# Machine-learning estimates for real and hypothetical materials

1. 1L-PbI2/Ru(11-20) interface: ML-r²SCAN+rVV10 with HSE06 band edges (remark: this method failed a lab check) φ_Bn 0.7 eV